Estimates only: a machine-learned model predicted what each named method would give, and no value below is a calculation or measurement. Some random noise has been added.

The surrogate HSE06 hybrid DFT number for the pairing energy for neutral defects (> 0 is attractive) of a substitutional As impurity at the Ge site adjacent to a substitutional Li impurity at the Si site in zinc-blende Si$_{0.5}$Ge$_{0.5}$ (F$\bar{4}$3m, alloy with ordered site occupancy) is 2.0 eV.
Our surrogate HSE06 hybrid DFT estimate of the binding energy of the complex (energy cost of separating the pair) for neutral defects for O on Ge's site next to interstitial C in diamond-cubic Ge (Fd-3m) is 3.1 eV.
At the surrogate HSE06 hybrid DFT level, the interstitial trapping energy (energy before capture minus energy after, neutral charge states throughout) for a vacancy decorated with one B on adjacent substitutional sites in diamond cubic silicon after capturing interstitial chlorine is 4.48 eV.
Surrogate HSE06 hybrid DFT predicts the E_b (energy cost of separating the pair) for neutral defects for a complex of a P-for-Si substitution and the vanadium interstitial in zincblende SiGe (F-43m, no. 216, ordered mixed crystal) to be about 0.4 eV.
The surrogate HSE06 hybrid DFT result for the E_bind for neutral pair from neutral constituents (isolated defects minus complex) of a substitutional tungsten dopant adjacent to a substitutional carbon dopant in Ge is 1.2 eV.
In the surrogate HSE06 hybrid DFT description of a dopant-vacancy complex of composition ZnB3V in silicon, the full dissociation energy (cost of separating the cluster into a vacancy and individual dopants, all neutral) is about 3.48 eV.
Surrogate HSE06 hybrid DFT | the Co(i)-Zr(Si) complex in Si | complex binding energy (neutral defects, > 0 is attractive) | about 1.34 eV
The table lists the surrogate HSE06 hybrid DFT total binding energy for the SeSiV complex in Ge (germanium) (remark: all defects neutral) as about 2.67 eV.
With exchange and correlation described by surrogate HSE06 hybrid DFT, the binding energy E_b (isolated defects minus complex) for neutral pair from neutral constituents for interstitial nickel neighboring substitutional silver in diamond-cubic Ge is 1.2 eV.
In the surrogate HSE06 hybrid DFT description of the Sc$_{Ge}$-In$_{Ge}$ complex in zinc blende SiGe (atomically ordered alloy), the binding energy E$_b$ for neutral pair from neutral constituents (energy cost of separating the pair) is 0.39 eV.
Surrogate HSE06 hybrid DFT predicts the complex binding energy (positive = bound) for neutral pair from neutral constituents for the Br-Sb pair (BrGe–SbGe) in germanium (Ge) to be 1.05 eV.
Going by surrogate HSE06 hybrid DFT, the binding energy of the complex (positive = bound) for neutral pair from neutral constituents for Ba on Ge's site next to interstitial Au in diamond-cubic Ge (Fd-3m) should be about 2.2 eV.
Modelling a complex of one vacancy and three Al on adjoining lattice sites in germanium with surrogate HSE06 hybrid DFT, one finds that the vacancy-dopant cluster binding energy (amount by which the neutral cluster lies below all its isolated neutral parts) is 1.4 eV.
Applied to the Cu–Cr complex (Cu_{i}–Cr_{Ge}) in zincblende SiGe (ordered alloy phase), surrogate HSE06 hybrid DFT gives the association energy (energy released on pairing) for neutral pair from neutral constituents as 2.9 eV.
For the Au interstitial adjacent to the Co interstitial in zinc-blende SiGe (alloy in an ordered configuration), the surrogate HSE06 hybrid DFT binding energy (positive if they attract) (between neutral defects) is 1.3 eV.
Within the surrogate HSE06 hybrid DFT approximation, the binding energy (positive if they attract) (between neutral defects) for substitutional vanadium adjacent to the vanadium interstitial in Si takes the value 2.0 eV.
